Predictions of a model fitted to DFT for known or invented materials (not first-principles results):

formula & space group & system & theory & remark & result \\
\hline
Ba$_4$MgZnAg$_2$Rh$_2$ (101) surface & P$\bar{4}$2m, tetragonal & - & ML-DFT (r2SCAN) & - & adsorption energy of NH3 by r2SCAN -0.70 eV \\
Nd8Sm4Nb6Zn6O39 & P1 & Zn on Nb's site & ML-r²SCAN with HSE06 band edges & further charges may be stable; 4f levels left out & transition level above valence band (+1/0) 0.64 eV \\
MnFeCr4O8 & F-43m & (100) surface & ML-DFT (r2SCAN) & - & surface energy 1.56 J/m² \\
Yb$_3$Si$_5$–AlN(000$\bar{1}$) interface & - & - & ML-r²SCAN with HSE06 band edges & this method failed a lab check & electron barrier 2.63 eV \\
In0.125Ga0.875N/In0.375Al0.1875Ga0.4375N on ZnO(0001) & - & - & ML-HSE06 with spin–orbit coupling & this method failed a lab check & hole barrier from the first layer into the second -0.09 eV \\
Ni8Ga7Ge & R3 & (01-12) surface & ML-DFT (r2SCAN) & - & surface energy 1.51 J/m² \\
BaSr$_2$Mn$_3$Mo$_3$O$_{18}$ & C2/m, monoclinic & neutral Mn vacancy defect ($\mathrm{v_{Mn}}$), Mn-rich conditions & ML-r²SCAN+U & - & formation energy 9.20 eV \\
TiCu$_3$MoO$_5$ & P4$_1$22, tetragonal & - & ML-r²SCAN+U & - & predicted band gap 1.15 eV \\
TiN(001) on ThO2(111) (fluorite structure) & - & - & ML-r²SCAN+rVV10 & this method failed a lab check & work of separation 0.82 J/m² \\
Sr$_2$HfN$_2$ & R$\bar{3}$m, rhombohedral & neutral N vacancy defect ($\mathrm{v_{N}}$), N-rich conditions & ML-DFT (r2SCAN) & - & formation energy 3.85 eV \\
Im-3m Cr(100) on P42/m PdS(100) & - & - & ML-r²SCAN+rVV10 & this method failed a lab check & work of separation 2.80 J/m² \\
Hf$_4$Zr$_3$FeS$_{23}$ & I4/mmm, tetragonal & neutral Fe vacancy defect ($\mathrm{v_{Fe}}$), Fe-rich conditions & ML-DFT (r2SCAN) & - & formation energy 1.96 eV \\